formula; method; remark; formation energy E_f [eV atom⁻¹]
amorphous Si68B20Ca12 oxynitride with 51% N; ML-r2SCAN+rVV10; a learned potential made the glass; -1.93
amorphous Hf0.76La0.24O0.86N0.68; ML-r2SCAN+rVV10; a learned potential made the glass; -2.83